Estimated by a model fitted to DFT

rhombohedral HgIn (10-14) on top of cubic LaRh2 (111) by surrogate r2SCAN+rVV10 -> work of separation W_sep 2.45 J/m^2
hexagonal Ti (10-11) on top of cubic Cr (100) by surrogate r2SCAN+rVV10 -> work of separation W_sep 3.69 J/m^2
cubic LaS (100) on top of monoclinic CuAl (001) by surrogate r2SCAN+rVV10 -> work of separation W_sep 1.78 J/m^2
cubic LaH2 (111) on top of orthorhombic GdGaO3 (110) by surrogate r2SCAN+rVV10 (remark: this method failed a lab check: work of separation) -> work of separation W_sep 1.44 J/m^2
tetragonal NbIr (101) on top of orthorhombic BaBr2 (001) by surrogate r2SCAN+rVV10 (remark: this method failed a lab check: work of separation) -> work of separation W_sep 0.82 J/m^2
cubic Sr3SnO (110) on top of cubic InAs (110) by surrogate r2SCAN+rVV10 (remark: this method failed a lab check: work of separation) -> work of separation W_sep 0.9 J/m^2
orthorhombic YSi (010) on top of cubic TiN (100) by surrogate r2SCAN+rVV10 -> work of separation W_sep 1.45 J/m^2
Pb (111)/CoSi2 (111) (fluorite type) interface by surrogate r2SCAN+rVV10 (remark: this method has passed no lab check, and failed one on pairs that react) -> work of separation W_sep 1.71 J/m^2
cubic YMg (110) on top of cubic Ta (100) by surrogate r2SCAN+rVV10 -> work of separation W_sep 2.7 J/m^2
Sb(0001) on IrO2(110) (rutile structure) by surrogate r2SCAN+rVV10 (remark: this method has passed no lab check, and failed one on pairs that react) -> work of separation W_sep 1.23 J/m^2
tetragonal LaOF (100) on top of tetragonal AlInAs2 (100) [zincblende (110)] by surrogate r2SCAN+rVV10 -> work of separation W_sep 1.85 J/m^2
P-3m1 TiTe2(0001) on Cmcm V2B3(111) by surrogate r2SCAN+rVV10 -> work of separation W_sep 0.84 J/m^2
cubic FeNi3 (110) on top of cubic InP (110) by surrogate r2SCAN+rVV10 (remark: this method failed a lab check: work of separation) -> work of separation W_sep 2.91 J/m^2
P63/mmc Ti2GaN(0001) on I4/mmm Tb2O2Te(103) by surrogate r2SCAN+rVV10 (remark: this method failed a lab check: work of separation) -> work of separation W_sep 2.3 J/m^2
hexagonal Ni3N (10-11) on top of cubic RbGeI3 (100) by surrogate r2SCAN+rVV10 (remark: this method failed a lab check: work of separation) -> work of separation W_sep 1.6 J/m^2
monoclinic BiSe2 (10-1) on top of trigonal SrZn2P2 (0001) by surrogate r2SCAN+rVV10 -> work of separation W_sep 0.72 J/m^2
orthorhombic Ni2Si (101) on top of rhombohedral CuRhO2 (10-14) by surrogate r2SCAN+rVV10 (remark: this method failed a lab check: work of separation) -> work of separation W_sep 2.72 J/m^2
tetragonal BaTiO3 (100) on top of rhombohedral CdCl2 (0001) by surrogate r2SCAN+rVV10 -> work of separation W_sep 0.43 J/m^2
cubic Nb3Ge (110) on top of trigonal CaZn2P2 (0001) by surrogate r2SCAN+rVV10 (remark: this method failed a lab check: work of separation) -> work of separation W_sep 3.16 J/m^2
Pbcn CaNb2O6(100) on Fd-3m Ge(110) by surrogate r2SCAN+rVV10 -> work of separation W_sep 0.52 J/m^2
Fm-3m Cu(100) on Pm-3m TmIn3(110) by surrogate r2SCAN+rVV10 -> work of separation W_sep 2.39 J/m^2
cubic TbZn (110) on top of cubic Co2FeAl (110) by surrogate r2SCAN+rVV10 -> work of separation W_sep 3.18 J/m^2
rhombohedral Bi4Se3 (0001) on top of cubic BP (111)B by surrogate r2SCAN+rVV10 (remark: this method failed a lab check: work of separation) -> work of separation W_sep 0.65 J/m^2
cubic Cr (111) on top of cubic BeTe (111)B by surrogate r2SCAN+rVV10 (remark: this method failed a lab check: work of separation) -> work of separation W_sep 2.04 J/m^2
cubic Pt (100) on top of rhombohedral B13C2 (0001) by surrogate r2SCAN+rVV10 -> work of separation W_sep 5 J/m^2
Pnma NiGe(001) on Pnma Cr3C(010) by surrogate r2SCAN+rVV10 -> work of separation W_sep 4.24 J/m^2
cubic TaN (100) on top of cubic TiW (100) [bcc (100)] by surrogate r2SCAN+rVV10 -> work of separation W_sep 5.64 J/m^2
orthorhombic ZrGeTe4 (010) on top of tetragonal InGaP2 (100) [zincblende (110)] by surrogate r2SCAN+rVV10 -> work of separation W_sep 0.42 J/m^2
Fd-3m HfMo2(100) on Fd-3m ZrW2(100) by surrogate r2SCAN+rVV10 -> work of separation W_sep 7.16 J/m^2
orthorhombic Y4C5 (010) on top of tetragonal RuO2 (110) by surrogate r2SCAN+rVV10 -> work of separation W_sep 4.25 J/m^2
Pnma Sb2Se3(100) on Cmcm BaZnOS(010) by surrogate r2SCAN+rVV10 -> work of separation W_sep 0.35 J/m^2
Co (0001)/MoO2 (100) (tugarinovite type) interface by surrogate r2SCAN+rVV10 (remark: this method has passed no lab check, and failed one on pairs that react) -> work of separation W_sep 2.09 J/m^2